Neural-network predictions for real and hypothetical materials (not simulated directly).

ML-RPBE predicts that the Pt2Rh3La(0001) surface (P6/mmm, #191) has an energy of hydrogen adsorption with the revised Perdew–Burke–Ernzerhof (RPBE) functional of -0.7 eV.
ML-r2SCAN+rVV10 gives Ba2CaAsP (Cmc21) a hole effective mass of 0.9 m_e.
ML-GGA-PBEsol gives AlCa3C3 (P6_3/m, #176) a bulk resistivity at room temperature of 61 μΩ cm.
ML-r2SCANh predicts that W3BaO10 (P-1, #2) (remark: without LO-TO splitting) has a maximum zone-center phonon frequency (no LO-TO splitting) of 1018 cm⁻¹.
ML-HSE predicts that Pu3PbK4O12 (R-3, #148) has an estimated band-gap energy of 2.1 eV.
ML-r2SCAN with HSE06's shift predicts that amorphous Al2Te3 (remark: a learned potential made the glass; this method failed a lab check) has an estimated Tauc gap of 1.6 eV.
ML-HSE gives the F_{O} defect in SnTiO4 (Cm, #8) (remark: further charges may be stable) a (+/0) donor level above the valence band of 3.1 eV.
ML-HSE06 with spin–orbit coupling predicts that the Ge/GaAs0.5Sb0.5 interface on GaAs0.34P0.66(110) (remark: this method failed a lab check) has a conduction band step from Ge to GaAs0.5Sb0.5 of 0.0 eV.
ML-r²SCAN gives PtSr2GeO6 (R-3, #148) a hole effective mass of 2.0 m_e.
ML-r2SCAN+rVV10 predicts that the HfOBr2 bilayer (remark: this method failed a lab check) has an ideal work of separation of 0.23 J m⁻².
ML-HSE predicts that Fe6Ca2Sr4Si3Ge3 (P4mm, #99) has an estimated band-gap energy of 0.0 eV.
ML-HSE06 with spin–orbit coupling gives the In0.1875Ga0.8125As0.75Sb0.25/Al0.0625Ga0.9375As0.3125Sb0.6875 interface on GaAs0.375Sb0.625(001) (remark: this method failed a lab check) a conduction band step from In0.1875Ga0.8125As0.75Sb0.25 to Al0.0625Ga0.9375As0.3125Sb0.6875 of 0.4 eV.